Compound & Functional & Remark & Formation energy per atom [eV atom⁻¹] \\
\hline
SiO2–Y2O3 glass (98.5 mol% SiO2, 1.5 mol% Y2O3) & ML-r2SCAN & a learned potential made the glass & -2.9 \\
Ga2O3–TiO2–Al2O3 glass (62.6 mol% Ga2O3, 26.1 mol% TiO2, 11.3 mol% Al2O3) & ML-r2SCAN & a learned potential made the glass & -2.5 \\
Al2O3-Ga2O3-Sc2O3 glass (molar ratio 47:38:15) & ML-r2SCAN & a learned potential made the glass & -2.9 \\
amorphous Al60La24Y16 oxide & ML-r2SCAN & a learned potential made the glass & -3.4 \\
amorphous Sb76Al24 oxide & ML-r2SCAN & a learned potential made the glass & -2.1 \\
SiO2–Al2O3–Sc2O3 glass (71 mol% SiO2, 25.8 mol% Al2O3, 3.2 mol% Sc2O3) & ML-r2SCAN & a learned potential made the glass & -3.0 \\
GeO2–TiO2–La2O3 glass (85.9 mol% GeO2, 9.4 mol% TiO2, 4.7 mol% La2O3) & ML-r2SCAN & a learned potential made the glass & -2.3 \\
SiO2–MgO–TiO2 glass (53 mol% SiO2, 38 mol% MgO, 9 mol% TiO2) & ML-r2SCAN & a learned potential made the glass & -2.9 \\